Estimates for ideal, clean interfaces

crystal, functional, work of separation [J/m²]
Pm-3m YAg(110) on P63/mmc Lu(10-11), ML-predicted r2SCAN+rVV10, 2.24
Pt2Te3(0001) on top of Re(10-10), ML-predicted r2SCAN+rVV10, 1.96